Output of a DFT surrogate for known or invented materials (not first-principles results)

compound & space group & system & theory & remark & result \\
\hline
Sr$_2$Hf$_7$O$_{16}$ & R$\bar{3}$, #148 & - & ML-DFT (r2SCAN) & - & optical dielectric constant calculated with r2SCAN 4.26 \\
amorphous Te$_{78}$As$_{16}$Si$_6$ & - & - & ML-r2SCAN+D3 & a learned potential made the glass & energy of formation per atom 0.11 eV/atom \\
Y6Co6F17 & Cmmm & - & ML-r2SCAN, quasi-harmonic to first order & - & mean linear thermal expansion coefficient at 300 K from r2SCAN 11.4 ppm/K \\
K$_7$AgSi$_4$O$_{12}$ & Pm, #6 & silver-site vanadium & ML-r2SCAN with HSE06 band edges & further charges may be stable & acceptor level (-1/0) above E$_v$ 4.33 eV \\
LaGePd$_6$Ru$_2$C$_2$ & Cmcm, #63 & - & ML-DFT (r2SCAN) & - & predicted E$_g$ 0.00 eV \\
Ba2Y3Hf5Al10 & R3m & - & ML-DFT (r2SCAN) & - & ρ(300 K) 73 uOhm cm \\
Rh(111) coating on Nb$_2$C(01$\bar{1}$2) & - & - & ML-r2SCAN+rVV10 & this method failed a lab check & work of separation W$_{sep}$ 4.51 J m⁻² \\
P2O5 & P42/mbc & (111) surface & ML-DFT (r2SCAN) & - & surface energy σ 0.49 J m⁻² \\
amorphous SiO2/HfO2 with an oxide layer of 50% Ra and 50% W & - & - & ML-DFT (r2SCAN) & a learned potential made the glass; this method failed a lab check; the HfO2 is largely crystalline & ΔV$_{th}$ -0.810 V \\
amorphous Sb37In14Se49 & - & - & ML-r2SCAN+rVV10 & a learned potential made the glass & elastic modulus 26.5 GPa \\
monolayer WSSe (S side down) on Fe(110) & - & - & ML-r2SCAN+rVV10 with HSE06 band edges & this method failed a lab check & Schottky barrier height for electrons 0.64 eV \\
Sr2ZnTeO6 & P3 & - & ML-r2SCAN+rVV10 & - & m$_h$* 2.81 m_0 \\
MnV$_2$SbO$_8$ & Cmmm, #65 & - & ML-r2SCAN+U & - & E$_{form}$ -2.13 eV/atom \\
In$_{0.1875}$Al$_{0.5625}$Ga$_{0.25}$P/GeSn (Sn fraction 0.0625) interface, pseudomorphic on GaAs(001) & - & - & ML-HSE06 with spin–orbit coupling & this method failed a lab check & valence band discontinuity ΔE$_v$ (positive if higher in In$_{0.1875}$Al$_{0.5625}$Ga$_{0.25}$P) -1.44 eV \\
Ba$_{12}$Ag$_{10}$PdAu & Cmmm, #65 & - & ML-DFT (r2SCAN) & - & plasma frequency ω$_p$ 3.42 eV \\
Zn$_2$SnO$_4$ & Pnma, #62 & - & ML-hybrid DFT (HSE06) & without LO-TO splitting & highest phonon wavenumber at q = 0 (without LO–TO splitting) 743 cm-1 \\
(210)-oriented Co$_2$Ge surface & Pnma, #62 & - & ML-RPBE & - & adsorption energy of atomic oxygen at the GGA-RPBE level 0.15 eV \\
ZrCd6SnSe4S5 & P42/mcm & - & ML-r2SCAN+rVV10 & without LO-TO splitting & highest phonon wavenumber at q = 0 (without LO–TO splitting) 317 cm-1 \\
KPdSe & P2$_1$/c, #14 & selenium interstitial migration, path: the easiest & ML-r2SCAN+rVV10 on a learned potential's paths & - & barrier height for migration 0.59 eV \\
C2/m Al2O3(100) on Fd-3m LaRh2(100) & - & - & ML-r2SCAN+rVV10 & this method failed a lab check & work of separation W$_{sep}$ 1.29 J m⁻² \\
(221)-oriented NbFe$_4$B$_2$ surface & Cmmm, #65 & - & ML-DFT (r2SCAN) & - & vacuum work function 4.53 eV \\
monolayer PtTe2 on CuZn(110) & - & - & ML-r2SCAN+rVV10 & - & unrelaxed work of separation W$_{sep}$ 0.96 J m⁻² \\
AgCrSnSe$_3$ & Cmcm, #63 & - & ML-DFT (r2SCAN) & - & E$_{form}$ -0.48 eV/atom \\
Na$_2$Lu$_2$B$_2$TeO$_{10}$ & P2$_1$/c, #14 & - & ML-DFT (r2SCAN) & without LO-TO splitting & highest phonon wavenumber at q = 0 (without LO–TO splitting) 1387 cm-1 \\
Si$_2$PAuC$_8$ & C2/m, #12 & - & ML-DFT (r2SCAN) & - & E$_{form}$ 0.17 eV/atom \\
F-43m LiAlGe(110) on Pna21 ZnGeN2(010) & - & - & ML-r2SCAN+rVV10 with HSE06 band edges & - & valence band discontinuity ΔE$_v$ (positive if higher in LiAlGe) 2.34 eV \\
Mg6AsPN2 & I-42m & - & ML-hybrid DFT (HSE06) & - & predicted E$_g$ 2.31 eV \\
LaMo6Se8 & R-3 & neutral La vacancy, La-rich & ML-DFT (r2SCAN) & - & E$_{form}$ 5.09 eV \\
C10H12ISO3 & Imm2 & - & ML-r2SCAN+rVV10 & - & B$_0$ 11.7 GPa \\
CdIn$_2$S$_4$ & P$\bar{3}$m1, #164 & - & ML-DFT (r2SCAN) & - & B$_0$ 30.6 GPa \\
SmHP$_4$O$_{12}$ & P$\bar{1}$, #2 & - & ML-hybrid DFT (HSE06) & 4f levels left out & predicted E$_g$ 7.79 eV \\
Sr$_3$SnS$_4$ & Pban, #50 & - & ML-r2SCAN+rVV10 & - & m$_e$* 0.31 m_0 \\